Surrogate-model predictions

4H-SiC, O on C's site next to Ti on C's site by ML-estimated HSE06 → binding energy of the complex formed via O_C(+1) + Ti_C(0) → O_C–Ti_C(+1) 0.98 eV
wurtzite GaN, single Cl interstitial and La on the Ga sublattice on neighbouring sites by surrogate HSE06 → binding energy (positive if they attract) (between neutral defects) 0.49 eV
h-BN, La_B-H_i complex by ML-HSE06 → pair binding energy for a Fermi level at mid-gap 2.18 eV
monoclinic HfO2, interstitial Na beside a F atom occupying an O site by estimated HSE06 → binding energy for F_O(0) + Na_i(-1) → F_O–Na_i(-1) 0.62 eV
zinc-blende SiGe, Nb_Si-Sb_Ge complex, an ordered alloy by estimated HSE06 → complex binding energy for total charge 0 0.71 eV
crystalline InGaZnO4, with Ga and Zn ordered in rows, Hf on Ga's site next to Li on Zn's site by estimated HSE06 → binding energy with the Fermi level at the valence band's top -0.04 eV
alpha-quartz SiO2 (P3221), Sn at a Si site next to a K_i interstitial by estimated HSE06 → neutral-state association energy 2.67 eV
β-Ga2O3, F_O-Li_i pair by ML-HSE06 → binding energy when E_F lies at the host's own trapped hole's level -0.39 eV
α-Al2O3, Hf on the Al sublattice adjacent to Y at a site normally held by Al by ML-estimated HSE06 → binding energy (positive if they attract) (Hf_Al(+1) + Y_Al(+1) → Hf_Al–Y_Al(+2)) -0.1 eV
monoclinic ZrO2, sodium atom occupying a zirconium site next to niobium replacing a zirconium atom by ML-predicted HSE06 → binding energy (positive if they attract) (between neutral defects) 4 eV